crystal; symmetry; system; theory; remark; formation energy at the VBM for charge state -1 [eV]
Ga2S3; P61; Mg on Ga's site, in the growth that favours it most; ML-r2SCAN with HSE06 band edges; further charges may be stable; 1.9
CsNaTe; P4/nmm; H_i defect, growth conditions most conducive to defect formation; ML-r2SCAN+rVV10 with HSE06 band edges; further charges may be stable; 3.7
Sn(SeO3)2 (tin(IV) selenite); P2_1/c; F_O defect, growth conditions most conducive to defect formation; ML-r2SCAN with HSE06 band edges; further charges may be stable; 4.6
Gd6WO12; R-3; F_O defect, growth conditions most conducive to defect formation; ML-r2SCAN+rVV10 with HSE06 band edges; further charges may be stable; 5.4
ZnMgN14; Pnma; Si_N defect, growth conditions most conducive to defect formation; ML-r2SCAN with HSE06 band edges; further charges may be stable; 7.2
CdAu2GeS4; Pna2_1; H_i defect, growth conditions most conducive to defect formation; ML-r2SCAN+rVV10 with HSE06 band edges; further charges may be stable; 3.0
WTcS4; P2_12_12; Nb_Tc defect, growth conditions most conducive to defect formation; ML-r2SCAN+rVV10 with HSE06 band edges; further charges may be stable; 1.2
BaPO2Cl; Cmcm; Cl_O defect, growth conditions most conducive to defect formation; ML-r2SCAN with HSE06 band edges; further charges may be stable; 5.9